| Formula | Space group | System | Method | Remark | Defect formation energy at mid-gap [eV] |
|---|---|---|---|---|---|
| Zn2TaN3 | #36 | point defect H_i, at the defect's most favorable μ limit | ML-r2SCAN with HSE06 band edges | further charges may be stable | 1.02 |
| Sr3SnTeS6 | #8 | point defect Va_Sr, at the defect's most favorable μ limit | ML-r2SCAN with HSE06 band edges | further charges may be stable | 0.78 |
| Y(OH)2I | P21/m | Sb on Y's site, in the growth that favours it most | ML-r2SCAN with HSE06 band edges | further charges may be stable | 1.21 |
| AsThF | #62 | point defect Sn_As, at the defect's most favorable μ limit | ML-r2SCAN+rVV10 with HSE06 band edges | further charges may be stable | 1.01 |
| BaTeS3 | #62 | point defect Co_Te, at the defect's most favorable μ limit | ML-r2SCAN+rVV10 with HSE06 band edges | further charges may be stable | 1.64 |
| MgCd3Te4 | Amm2 | Fe on Mg's site, in the growth that favours it most | ML-r2SCAN+rVV10 with HSE06 band edges | further charges may be stable | 0.45 |
| InGaP2 | #122 | point defect Mg_Ga, at the defect's most favorable μ limit | ML-r2SCAN+rVV10 with HSE06 band edges | further charges may be stable | 0.28 |
| Fr2CdSiTe4 | #121 | point defect Va_Cd, at the defect's most favorable μ limit | ML-r2SCAN+rVV10 with HSE06 band edges | further charges may be stable | 0.74 |
| BaSe2 | #152 | point defect Se_i, at the defect's most favorable μ limit | ML-r2SCAN+rVV10 with HSE06 band edges | further charges may be stable | 0.75 |
| Dy2TeS2 | #62 | point defect Mn_Dy, at the defect's most favorable μ limit | ML-r2SCAN+rVV10 with HSE06 band edges | further charges may be stable | 1.01 |
| Ti3GeO8 | C222 | Sb on Ge's site, in the growth that favours it most | ML-r2SCAN with HSE06 band edges | further charges may be stable | -1.06 |
| BaRaCa2Zn4Se4O4 | #156 | point defect Va_O, at the defect's most favorable μ limit | ML-r2SCAN with HSE06 band edges | further charges may be stable | 1.14 |